Surrogate-model predictions

1. ordered zinc-blende In0.5Ga0.5As (space group P-4m2), hafnium diffusing interstitially, q=+1: surrogate r2SCAN migration barrier 1.27 eV